{"compound": "MgP2(103) surface", "space_group": "P43212, tetragonal", "method": "ML-r²SCAN", "estimated band gap energy at the crystal face [eV]": 0.22}
{"compound": "CaZnSi2P4(114) surface", "space_group": "I-4, tetragonal", "method": "ML-r²SCAN", "estimated band gap energy at the crystal face [eV]": 0.89}
{"compound": "CuYO2(11-20) surface", "space_group": "P63/mmc, hexagonal", "method": "ML-r2SCAN+U", "estimated band gap energy at the crystal face [eV]": 2.42}
{"compound": "Na2S", "space_group": "Fm-3m", "system": "(111) surface", "method": "ML-r2SCAN+rVV10", "estimated band gap energy at the crystal face [eV]": 2.95}
{"compound": "InRh2AlO6(20-1) surface", "space_group": "C2/c, monoclinic", "method": "ML-r²SCAN", "estimated band gap energy at the crystal face [eV]": 0.36}
{"compound": "CaLaAgSe2Te(001) surface", "space_group": "Cmcm, orthorhombic", "method": "ML-r2SCAN+rVV10", "estimated band gap energy at the crystal face [eV]": 1.17}
{"compound": "Au2GeF8", "space_group": "P-1", "system": "(1-11) surface", "method": "ML-r2SCAN+rVV10", "estimated band gap energy at the crystal face [eV]": 1.36}
{"compound": "Bi2S6O21(001) surface", "space_group": "P-1, triclinic", "method": "ML-r²SCAN", "estimated band gap energy at the crystal face [eV]": 4.62}
{"compound": "FeCdTe2", "space_group": "R3m", "system": "(11-20) surface", "method": "ML-r2SCAN+rVV10", "estimated band gap energy at the crystal face [eV]": 0.59}
{"compound": "KVO3NH3", "space_group": "P21/c", "system": "(100) surface", "method": "ML-r²SCAN", "estimated band gap energy at the crystal face [eV]": 3.64}
{"compound": "NHS7", "space_group": "Pnma", "system": "(001) surface", "method": "ML-r2SCAN+rVV10", "estimated band gap energy at the crystal face [eV]": 2.26}
{"compound": "Sr5As2S2(115) surface", "space_group": "P-4m2, tetragonal", "method": "ML-r²SCAN", "estimated band gap energy at the crystal face [eV]": 1.01}
{"compound": "SrLa2Al2O7", "space_group": "I4/mmm", "system": "(114) surface", "method": "ML-r²SCAN", "estimated band gap energy at the crystal face [eV]": 3.15}
{"compound": "AgGaCl4", "space_group": "P21/c", "system": "(010) surface", "method": "ML-r2SCAN+rVV10", "estimated band gap energy at the crystal face [eV]": 3.45}
{"compound": "LaMnPO", "space_group": "P4/nmm", "system": "(102) surface", "method": "ML-r²SCAN", "estimated band gap energy at the crystal face [eV]": 0.77}
{"compound": "BaCu2(AsO4)2(01-12) surface", "space_group": "R-3, rhombohedral", "method": "ML-r2SCAN+U", "estimated band gap energy at the crystal face [eV]": 1.17}